Machine-learning estimates, not calculations

{"formula": "Ru (0001) (P63/mmc)/CuBS2 (110) (I-42d) junction", "xc": "ML-predicted r2SCAN+rVV10", "remark": "this method failed a lab check: work of separation", "work of separation [J/m²]": 1.82}